Estimates for ideal, clean interfaces

tetragonal Sn(101) deposited on cubic Li(110) | surrogate r2SCAN+rVV10 | interface separation energy: 1.6 J/m²
R-3m LiPb(11-20) on Cmcm YGe(001) | surrogate r2SCAN+rVV10 | interface separation energy: 1.1 J/m²
P6/mmm BaAg5(11-21) on Pnma SrZnO2(100) | surrogate r2SCAN+rVV10 (remark: this method failed a lab check: work of separation) | interface separation energy: 1.1 J/m²
cubic BN(100) deposited on monoclinic TiS₃(001) | surrogate r2SCAN+rVV10 | interface separation energy: 0.8 J/m²
cubic Ac(111) deposited on tetragonal Pd₄S(110) | surrogate r2SCAN+rVV10 | interface separation energy: 3.8 J/m²
orthorhombic Cu₃Sn(100) deposited on cubic ScNi₂(111) | surrogate r2SCAN+rVV10 | interface separation energy: 3.5 J/m²
P6/mmm CoSn(0001) on Fm-3m CaTe(100) | surrogate r2SCAN+rVV10 (remark: this method failed a lab check: work of separation) | interface separation energy: 1 J/m²
hexagonal Nb₂AlC(0001) deposited on cubic AlAs(110) | surrogate r2SCAN+rVV10 (remark: this method failed a lab check: work of separation) | interface separation energy: 2.9 J/m²
cubic NiSi₂(111) deposited on rhombohedral Bi(01-12) | surrogate r2SCAN+rVV10 | interface separation energy: 1 J/m²
tetragonal SnO₂(110) deposited on tetragonal MnF₂(100) | surrogate r2SCAN+rVV10 | interface separation energy: 1.1 J/m²
orthorhombic Pt₂Ge₃(100) deposited on tetragonal HfSiO₄(100) | surrogate r2SCAN+rVV10 (remark: this method failed a lab check: work of separation) | interface separation energy: 0.9 J/m²
Fd-3m HfMo2(110) on F-43m NbRuSb(110) | surrogate r2SCAN+rVV10 (remark: this method failed a lab check: work of separation) | interface separation energy: 3.9 J/m²
hexagonal Ru(10-11) deposited on cubic Ni₃Ge(111) | surrogate r2SCAN+rVV10 | interface separation energy: 4.5 J/m²
cubic ZrB₁₂(100) deposited on tetragonal BaO₂(001) | surrogate r2SCAN+rVV10 (remark: this method failed a lab check: work of separation) | interface separation energy: 4.3 J/m²
tetragonal HfSiO₄(101) deposited on cubic BeSe(110) | surrogate r2SCAN+rVV10 | interface separation energy: 1.1 J/m²
cubic Cu(111) deposited on tetragonal Hf₂Si(101) | surrogate r2SCAN+rVV10 | interface separation energy: 3.2 J/m²